A fitted model's guesses for known or invented materials:

crystal & symmetry & functional & bulk modulus B [GPa] \\
\hline
Mg$_{6}$Sr$_{6}$AsN$_{2}$Cl$_{15}$ & P$\bar{1}$, triclinic & ML-r2SCAN+U+rVV10 & 43.9 \\
strontium indate & Cmcm, orthorhombic & ML-r²SCAN & 146 \\
CdYGa3SeS6 & C2/c & ML-r2SCAN+rVV10 & 53 \\
La$_{2}$SnB$_{2}$Pd$_{9}$ & R$\bar{3}$m, rhombohedral & ML-r²SCAN & 137 \\
Cd$_{3}$Mg$_{2}$TeS$_{4}$ & P1, triclinic & ML-r²SCAN & 54 \\
MnNbSi4 & F222 & ML-r2SCAN+rVV10 & 184 \\
GaInNb$_{6}$ & R$\bar{3}$, rhombohedral & ML-GGA-PBEsol & 169 \\
InSb$_{2}$Se$_{3}$ & P$\bar{3}$m1, trigonal & ML-r2SCAN+rVV10 & 31.4 \\
ZnMgSe$_{2}$ & Pmn2$_{1}$, orthorhombic & ML-GGA-PBEsol & 56 \\
Ca$_{2}$HfScZnGe$_{7}$Pt$_{4}$ & Pm, monoclinic & ML-r²SCAN & 109 \\
UPtMoO6 & P-31c & ML-r²SCAN & 184 \\
Cr$_{3}$SbPd$_{13}$Pt$_{4}$S$_{13}$ & Pm, monoclinic & ML-r²SCAN & 125 \\